Estimates, from a fitted model

For each compound: ML-estimated elastic stiffness c_44 [GPa]; ML-estimated bulk modulus [GPa]; ML-estimated temperature of fusion [kelvin]
zinc hydride (ZnH<sub>2</sub>), 14 23.2 417
EuTi<sub>0.99</sub>Nb<sub>0.01</sub>O<sub>3</sub>, 110 188 2260
VSnMo<sub>3</sub>, 90 214 1934
Ge0.95Si0.05, 60 75 998
NbTiCr, 46 169 1857
Y<sub>0.79</sub>Tm<sub>0.21</sub>VO<sub>4</sub>, 47 133 2012
Er<sub>0.9</sub>Lu<sub>0.1</sub>, 29 44.5 1694
Nb<sub>1.5</sub>Ni<sub>11.5</sub>, 110 205 1645